Surrogate-model predictions for materials that may not exist:

Crystal  Symmetry  Case  Method  VBM depth below vacuum [eV]
BiCuCoSe3(010) slab  No. 19  from the bulk band edges  ML-HSE  5.61
Co3OF5  Amm2  (011) surface, from the bulk band edges  ML-HSE  7.72